Rough figures, taken from calculations and perturbed at random.

Entry for a bilayer with PtSSe on top of molybdenum disulfide: approximate r2SCAN+rVV10 with HSE06 band edges conduction-band offset (top layer minus the bottom layer) = 0.1 eV.
As for the complex formed by substitutional In on the Ga site and substitutional Si on the As site in zinc blende GaAs (F-43m) (remark: In_Ga–Si_As(0) may not be converged), the Eb (positive if bound) for Fermi level at the valence band maximum with approximate DFT-HSE06 comes out at -0.27 eV.
The binding energy between a solute atom and a vacancy (positive if favourable) for migration of the Zr_Ru–Va_Ru pair in Ru (P63/mmc, hcp), according to approximate DFT-r2SCAN, is 0.6 eV.
The conduction-band offset (second layer minus the first layer) obtained with approximate HSE06 with spin–orbit coupling for the Mg0.125Cd0.1875Zn0.6875O/zinc oxide heterojunction (substrate: ZnO(0001)) is 0.21 eV.
The approximate DFT-HSE06 number for the Eb (positive if bound) for neutral pair from neutral constituents of the complex formed by the F interstitial and the F interstitial in zinc blende SiGe (F-43m, alloy in an ordered configuration) (remark: F_i–F_i(0) can rearrange into a lower defect; F_i can rearrange into a lower defect) is about 2.0 eV.
The short answer is that the approximate r2SCAN+rVV10 with HSE06 band edges conduction-band offset (film minus the substrate) for the Ba2ZrS4(001) (I4/mmm)/Bi12GeO20(100) (I23) heterojunction is about -1.0 eV.
Checked the approximate r2SCAN+rVV10 work of separation (WoS) for a Pd13Te3(100) (Fd-3m)/terbium arsenide (100) (Fm-3m) stack and got about 2.7 J/m^2.
For the complex formed by substitutional Li on the Al site and substitutional O on the N site in wurtzite AlN, the transition level ε(1−/0) measured from the VBM at the approximate DFT-r2SCAN level of theory is about 0.8 eV.
Density functional theory with approximate DFT-HSE06 puts the Eb (positive if bound) for neutral pair from neutral constituents for the complex formed by substitutional P on the Se site and a vacant W site in 2H-WSe2 (P63/mmc) (remark: P_Se–v_W(0) can rearrange into a lower defect; P_Se–v_W can rearrange into a lower defect) at 1.15 eV.
Entry for Cl hopping between interstitial positions in Al2O3 (C2/m, θ-phase, charge state +1): approximate DFT-r2SCAN upper-bound migration energy Em parallel to the (2 0 -1) plane = about 3.14 eV.
The value we adopt for the approximate DFT-HSE06 transition level ε(4+/5+) measured from the VBM of the complex formed by substitutional Ca on the Hf site and substitutional N on the O site in monoclinic HfO2 (remark: the host may rearrange around Ca_Hf–N_O(+5); Ca_Hf–N_O(+5) may not be converged; the host may rearrange around Ca_Hf–N_O(+4); Ca_Hf–N_O(+4) may not be converged) is about 0.20 eV.
For Na as an interstitial at the interface of Si0.5Ge0.5 on Si(110) (1.19×10¹⁴ per cm²) (remark: the alloy is an ordered stand-in), the interfacial segregation energy (Si bulk reference) expected from approximate DFT-HSE06 is -0.31 eV.
With approximate DFT-HSE06, the metastable transition level ε(0/1+) measured down from the CBM for the complex formed by substitutional Al on the Hf site and substitutional Sr on the Hf site in ferroelectric orthorhombic HfO2 (remark: the host may rearrange around Al_Hf–Sr_Hf(0)) is 5.18 eV.
Estimated conduction-band offset (film minus the substrate) for I-42d CuPN2(101) on P42/mnm FeF2(001) (approximate r2SCAN+rVV10 with HSE06 band edges): -0.2 eV.
